K2HfO3 (space group Cmc2_1), (100) slab
functional: ML-r2SCAN+U
E_surf: 0.4 J/m^2

Fe(110) on YSi(010) (CrB structure)
functional: ML-r2SCAN+rVV10
remark: this method failed a lab check
work of interfacial separation per unit area: 2.7 J/m^2

Rb8Ge4O17 (space group Cm)
functional: ML-r²SCAN
formation energy per atom: -1.6 eV/atom

Ni7Sb (space group Fm-3m)
functional: ML-r²SCAN
shear elastic modulus: 82 GPa

CsLi4TlO5 (space group Cmcm), (130) slab
functional: ML-r²SCAN
E_surf: 0.5 J/m^2

Cl in Au at 750 K
functional: ML-r²SCAN
free energy change per solute atom on segregation from the bulk to grain boundaries: -0.5 eV

Ce3NbO7 (space group C222_1)
functional: ML-r²SCAN
optical dielectric constant: 5.5

Ru2B3(10-12) (P6_3/mmc)/RbSmO2(0001) (R-3m) interface
functional: ML-r2SCAN+rVV10 with HSE06 band edges
remark: this method failed a lab check; 4f levels left out
n-type Schottky barrier height: 4.2 eV

CsNp3O9 (space group P6/mmm)
functional: ML-r²SCAN
shear elastic modulus: 47 GPa

HfTa4Si3C3 (space group P2_1/m), (001) slab
functional: ML-r²SCAN
E_surf: 1.7 J/m^2

Nb6InSi (space group Pm-3)
functional: ML-r²SCAN
intraband plasma energy at the r2SCAN level: 3.9 eV

MgSe0.9375Te0.0625/AlAs0.5625Sb0.4375 on InP(001)
functional: ML-HSE06 with spin–orbit coupling
remark: this method failed a lab check
VBO (MgSe0.9375Te0.0625 − AlAs0.5625Sb0.4375): -1.7 eV

K2LaClO6 (space group R-3)
functional: ML-r²SCAN
average electron effective mass: 1.0 m_e

CaGeAs2 (space group I-42d)
functional: ML-r²SCAN
predicted electronic band gap: 0.9 eV

Ca2PuO4 (space group Pbam)
functional: ML-HSE06
optical dielectric constant: 3.8

Ag3ZnGa3 (space group P63/m)
functional: ML-r²SCAN
formation energy per atom: 0.1 eV/atom